Surrogate-model predictions

[ML-predicted r2SCAN+rVV10] Xe (110) on a tetragonal HfO2 (101) substrate: work of separation per unit area = 0.2 J/m^2
[ML-predicted r2SCAN+rVV10] Al (111) bonded to Si-terminated Mo3Si (110) (A15 type) (remark: this method has passed no lab check, and failed one on pairs that react): interface separation energy = 2.55 J/m^2
[ML-predicted r2SCAN+rVV10] RuAl(110) on Ti-ended CaTiO3(010) (orthorhombic perovskite structure) (remark: this method failed a lab check: a work of adhesion's change between two substrates): interface separation energy = 1.75 J/m^2
[ML-predicted r2SCAN+rVV10] tetragonal ZrO2 (001) on a SiO2 (001) (I-42d) substrate: work of separation per unit area = 2.89 J/m^2
[ML-predicted r2SCAN+rVV10] RhSi (100) on a Li2Te (110) substrate (remark: this method failed a lab check: work of separation): work of separation per unit area = 0.84 J/m^2
[ML-predicted r2SCAN+rVV10] LaS (100) on a BaPbO3 (100) substrate (remark: this method failed a lab check: work of separation): work of separation per unit area = 3.88 J/m^2
[ML-predicted r2SCAN+rVV10] PdTe2 (0001) on a SiO2 (001) (I-42d) substrate (remark: this method failed a lab check: work of separation): work of separation per unit area = 0.65 J/m^2
[ML-predicted r2SCAN+rVV10] Pm-3m CsCl(100) on I-43m Li3NbO4(100): work of separation per unit area = 0.32 J/m^2
[ML-predicted r2SCAN+rVV10] P6/mmm VB2(10-11) on P4/mmm NbIr(101): work of separation per unit area = 4.25 J/m^2
[ML-predicted r2SCAN+rVV10] LiB3O5 (100) on a ScAlO3 (100) substrate: work of separation per unit area = 2.26 J/m^2
[ML-predicted r2SCAN+rVV10] PdAs2 (111) on a rhombohedral Ga2O3 (0001) substrate (remark: this method failed a lab check: work of separation): work of separation per unit area = 1.18 J/m^2
[ML-predicted r2SCAN+rVV10] LaNbO4 (22-1) on a Sr4As2O (110) substrate: work of separation per unit area = 0.75 J/m^2
[ML-predicted r2SCAN+rVV10] LiTl (111) on a Rh (111) substrate: work of separation per unit area = 2.66 J/m^2
[ML-predicted r2SCAN+rVV10] Ra (110) on a cubic La (100) substrate: work of separation per unit area = 0.87 J/m^2
[ML-predicted r2SCAN+rVV10] PtSe2 (0001) on an YPt3 (111) substrate: work of separation per unit area = 1.51 J/m^2
[ML-predicted r2SCAN+rVV10] BeO (10-10) on a CaBr2 (100) substrate: work of separation per unit area = 0.58 J/m^2